Estimates for ideal, clean interfaces

| crystal | method | remark | work of separation [J/m2] |
|---|---|---|---|
| CuPd(110) on TiC(001) (rock salt structure) | estimated r²SCAN+rVV10 | this method has passed no lab check, and failed one on pairs that react | 2.67 |
| tetragonal CuAl2(211) with an orthorhombic PtGe2(110) overlayer | estimated r²SCAN+rVV10 | - | 1.81 |
| rhombohedral CrGeTe3(0001) with a cubic BAs(111)B overlayer | estimated r²SCAN+rVV10 | - | 0.42 |
| P6/mmm YGa2(11-20) on C2/m Ni3Sn4(20-1) | estimated r²SCAN+rVV10 | - | 2.21 |